Task: estimate the ML-r²SCAN result for H5Mn2N4Sc (space group R3) (300 K).
Answer: median speed (heat carriers) 2.96 km/s

Q: What does ML-rev-vdW-DF2 give for Nd2Cu2Ag (space group Cmmm)?
A: The density is 7.90 g/cm³.

Task: estimate the ML-r²SCAN+rVV10 result for BrClGaH (space group Pbam).
Answer: electron density of states mass 0.86 m_e

Task: estimate the ML-r²SCAN result for Ca3InP4Ru (space group P4/nmm).
Answer: interband ε2 (0.75 eV) 9.1